Within ML-r2SCAN+rVV10, amorphous Ag13Sb10Si9Se68 (remark: a learned potential made the glass) is found to have a density of 4.99 g/cm³. amorphous Ge64Nb31Ti5 oxide was studied in ML-r2SCAN+rVV10 (remark: a learned potential made the glass), where its density equals 3.81 g/cm³. Within ML-r2SCAN+rVV10, amorphous 59HfO2–41ZrO2 (mol%) (remark: a learned potential made the glass) is found to have a density of 7.87 g/cm³. amorphous Sb58In15Se27 was studied in ML-r2SCAN+rVV10 (remark: a learned potential made the glass), where its density equals 5.97 g/cm³.